Surrogate-model predictions

Crystal	Theory	Work of separation [J m⁻²]
Fm-3m K2O(111) on R-3m KErTe2(0001)	estimated r2SCAN+rVV10	0.64